Output of a DFT surrogate for known or invented materials.

Formula  Symmetry  Method  Interband imaginary permittivity ε″ at 0.75 eV
Rh5AuAs4  I4  ML-r2SCAN meta-GGA  33.8
Au3Rh4Ge4  Immm  ML-r2SCAN meta-GGA  35.8
TiCa3C2Se2  P3m1, No. 156  ML-r2SCAN meta-GGA  5.7
In3Mn2Ba3  P-4, No. 81  ML-r²SCAN+rVV10  36.1
Ga2Ta2SrB  P4/mmm, No. 123  ML-r2SCAN meta-GGA  17.4
Sr16MnAs16Ru7Rh8  P1, No. 1  ML-r2SCAN meta-GGA  20.0
Mg5NiAg2Br2  P3c1  ML-r2SCAN meta-GGA  25.3
La4Pd7Zr3  C2/m, No. 12  ML-r2SCAN meta-GGA  47.0
Cu3Ti6Sr3O2  P-3m1, No. 164  ML-r2SCAN meta-GGA  31.9
Ba2Sn3Sc  Pmm2  ML-r2SCAN meta-GGA  15.4
Pd6LaSi4  P-6m2, No. 187  ML-r2SCAN meta-GGA  49.8
Zn2MgCa2  C2/c, No. 15  ML-r2SCAN meta-GGA  60
InNi4Te2S  P2/m, No. 10  ML-r²SCAN+rVV10  39.1
Sc4Ge5Te4SeS2  P-1, No. 2  ML-r²SCAN+rVV10  5.8
Hf3CS3  R3m, No. 160  ML-r2SCAN meta-GGA  11.1
Ba6ScSb3  P-31m  ML-r²SCAN+rVV10  12.4
Sn4Fe2Mn2Zr3O3  P4/nmm, No. 129  ML-r2SCAN meta-GGA  25.5
Ni3CoSm  I4mm, No. 107  ML-r2SCAN meta-GGA  60
Zr2MgY  P4mm, No. 99  ML-r2SCAN meta-GGA  54
Ta4C3N  Pm-3m, No. 221  ML-r2SCAN meta-GGA  26.8
InAgYPd  F-43m, No. 216  ML-r2SCAN meta-GGA  40.4
ScLaIrMg  F-43m  ML-r2SCAN meta-GGA  48.6
YNiRuS  Pmmm  ML-r2SCAN meta-GGA  29.0
Ga3Ni8La3  C2/m, No. 12  ML-r2SCAN meta-GGA  55